amorphous SiO2/HfO2 with an oxide layer of 50% Ce and 50% Y by ML-r2SCAN (remark: a learned potential made the glass; this method failed a lab check; the HfO2 is largely crystalline) => ΔVth -0.45 V
amorphous SiO₂/HfO₂ gate stack with 50% B–50% Mo oxide dipole layer by ML-r2SCAN (remark: a learned potential made the glass; this method failed a lab check; the HfO2 is largely crystalline) => ΔVth -0.22 V
amorphous SiO₂/HfO₂ with a mixed-oxide dipole layer (50% Zr, 50% Rb, 3.6×10¹⁴ cations/cm²) by ML-r2SCAN (remark: a learned potential made the glass; this method failed a lab check; the HfO2 is largely crystalline) => ΔVth -1.13 V
amorphous SiO₂/HfO₂ with a mixed-oxide dipole layer (50% Po, 50% Cs, 3.6×10¹⁴ cations/cm²) by ML-r2SCAN (remark: a learned potential made the glass; this method failed a lab check; the HfO2 is largely crystalline) => ΔVth -1.61 V
amorphous SiO₂/HfO₂ gate stack with 50% Ga–50% V oxide dipole layer by ML-r2SCAN (remark: a learned potential made the glass; this method failed a lab check; the HfO2 is largely crystalline) => ΔVth -0.02 V
amorphous SiO₂/HfO₂ gate stack with 50% Ce–50% Li oxide dipole layer by ML-r2SCAN (remark: a learned potential made the glass; this method failed a lab check; the HfO2 is largely crystalline) => ΔVth -0.73 V
amorphous SiO2/HfO2 with an oxide layer of Sr by ML-r2SCAN (remark: a learned potential made the glass; this method failed a lab check; the HfO2 is largely crystalline) => ΔVth -1.15 V
amorphous SiO₂/HfO₂ gate stack with 50% Lu–50% Ti oxide dipole layer by ML-r2SCAN (remark: a learned potential made the glass; this method failed a lab check; the HfO2 is largely crystalline) => ΔVth -0.09 V
amorphous SiO₂/HfO₂ gate stack with 75% Ca–25% Pb oxide dipole layer by ML-r2SCAN (remark: a learned potential made the glass; this method failed a lab check; the HfO2 is largely crystalline) => ΔVth -0.91 V
amorphous SiO2/HfO2 with an oxide layer of 75% Nb and 25% Nd by ML-r2SCAN (remark: a learned potential made the glass; this method failed a lab check; the HfO2 is largely crystalline) => ΔVth -0.24 V
amorphous SiO2/HfO2 with an oxide layer of 50% Ho and 50% Lu by ML-r2SCAN (remark: a learned potential made the glass; this method failed a lab check; the HfO2 is largely crystalline) => ΔVth -0.29 V
amorphous SiO₂/HfO₂ gate stack with 50% Ba–50% Nd oxide dipole layer by ML-r2SCAN (remark: a learned potential made the glass; this method failed a lab check; the HfO2 is largely crystalline) => ΔVth -1.04 V
amorphous SiO2/HfO2 with an oxide layer of 75% B and 25% Dy by ML-r2SCAN (remark: a learned potential made the glass; this method failed a lab check; the HfO2 is largely crystalline) => ΔVth -0.23 V
amorphous SiO2/HfO2 with an oxide layer of 75% Y and 25% Be by ML-r2SCAN (remark: a learned potential made the glass; this method failed a lab check; the HfO2 is largely crystalline) => ΔVth -0.30 V
amorphous SiO₂/HfO₂ gate stack with 75% W–25% Lu oxide dipole layer by ML-r2SCAN (remark: a learned potential made the glass; this method failed a lab check; the HfO2 is largely crystalline) => ΔVth -0.12 V
amorphous SiO₂/HfO₂ gate stack with 50% Po–50% Sm oxide dipole layer by ML-r2SCAN (remark: a learned potential made the glass; this method failed a lab check; the HfO2 is largely crystalline) => ΔVth -0.76 V
amorphous SiO2/HfO2 with an oxide layer of 75% Zr and 25% Tl by ML-r2SCAN (remark: a learned potential made the glass; this method failed a lab check; the HfO2 is largely crystalline) => ΔVth -0.35 V
amorphous SiO₂/HfO₂ gate stack with 75% Pr–25% Gd oxide dipole layer by ML-r2SCAN (remark: a learned potential made the glass; this method failed a lab check; the HfO2 is largely crystalline) => ΔVth -0.58 V
amorphous SiO₂/HfO₂ interface with 10.9×10¹⁴ tellurium atoms per cm² added as an oxide layer by ML-r2SCAN (remark: a learned potential made the glass; this method failed a lab check; the HfO2 is largely crystalline) => ΔVth -0.91 V
amorphous SiO₂/HfO₂ interface with 3.6×10¹⁴ bismuth atoms per cm² added as an oxide layer by ML-r2SCAN (remark: a learned potential made the glass; this method failed a lab check; the HfO2 is largely crystalline) => ΔVth -0.72 V
amorphous SiO₂/HfO₂ interface with 3.6×10¹⁴ neodymium atoms per cm² added as an oxide layer by ML-r2SCAN (remark: a learned potential made the glass; this method failed a lab check; the HfO2 is largely crystalline) => ΔVth -0.57 V
amorphous SiO2/HfO2 with an oxide layer of 50% Pb and 50% V by ML-r2SCAN (remark: a learned potential made the glass; this method failed a lab check; the HfO2 is largely crystalline) => ΔVth -0.56 V
amorphous SiO₂/HfO₂ gate stack with 75% Gd–25% Zr oxide dipole layer by ML-r2SCAN (remark: a learned potential made the glass; this method failed a lab check; the HfO2 is largely crystalline) => ΔVth -0.35 V
amorphous SiO2/HfO2 with an oxide layer of 50% P and 50% Zr by ML-r2SCAN (remark: a learned potential made the glass; this method failed a lab check; the HfO2 is largely crystalline) => ΔVth -0.29 V
amorphous SiO₂/HfO₂ gate stack with 50% Rb–50% Tb oxide dipole layer by ML-r2SCAN (remark: a learned potential made the glass; this method failed a lab check; the HfO2 is largely crystalline) => ΔVth -1.21 V
amorphous SiO₂/HfO₂ gate stack with 75% Ag–25% Rh oxide dipole layer by ML-r2SCAN (remark: a learned potential made the glass; this method failed a lab check; the HfO2 is largely crystalline) => ΔVth -0.87 V
amorphous SiO₂/HfO₂ gate stack with 75% Ga–25% Sc oxide dipole layer by ML-r2SCAN (remark: a learned potential made the glass; this method failed a lab check; the HfO2 is largely crystalline) => ΔVth 0.05 V
amorphous SiO₂/HfO₂ gate stack with 75% Ca–25% Sc oxide dipole layer by ML-r2SCAN (remark: a learned potential made the glass; this method failed a lab check; the HfO2 is largely crystalline) => ΔVth -0.69 V
amorphous SiO₂/HfO₂ gate stack with 50% Na–50% W oxide dipole layer by ML-r2SCAN (remark: a learned potential made the glass; this method failed a lab check; the HfO2 is largely crystalline) => ΔVth -1.01 V
amorphous SiO₂/HfO₂ gate stack with 50% Gd–50% Mg oxide dipole layer by ML-r2SCAN (remark: a learned potential made the glass; this method failed a lab check; the HfO2 is largely crystalline) => ΔVth -0.41 V
amorphous SiO₂/HfO₂ gate stack with 75% Zr–25% Ce oxide dipole layer by ML-r2SCAN (remark: a learned potential made the glass; this method failed a lab check; the HfO2 is largely crystalline) => ΔVth -0.29 V